monolayer GaTe on Sn(100) by ML-r2SCAN+rVV10 → unrelaxed work of separation 0.32 J/m²
Zn(0001)/BaO-terminated cubic perovskite-structured BaZrO3(001) by ML-r2SCAN+rVV10 (remark: this method failed a lab check) → work of separation 0.77 J/m²
a-Ta0.6Si0.4O2.3 on 1L-MoSe2 by ML-r2SCAN with hybrid band edges (remark: a learned potential made the glass; this method failed a lab check) → electron barrier 0.84 eV
Nb3MgO8 (Cm), (130) surface by ML-r²SCAN → surface energy 0.83 J/m2
1L-WSe2 supported on AuIn2(111) by ML-r2SCAN+rVV10 with HSE06 band edges (remark: this method failed a lab check) → electron barrier 0.74 eV
LiAgSe (Pmn21), (110) surface by ML-r²SCAN → surface energy 0.34 J/m2
a-Ta0.7La0.3O2.2 on Ga2AsSb by ML-r2SCAN with hybrid band edges (remark: a learned potential made the glass; this method failed a lab check) → electron barrier 1.97 eV
CaTiO3 (#148) by ML-HSE06, on the structure from r2SCAN → electronic permittivity in HSE06 4.04